Mg2AgAuGa (space group P21/m) | ML-r2SCAN meta-GGA | density 7.68 g/cm^3